Nominal ML-estimated volume per atom of U4SbH9SO3: 14.26 Å³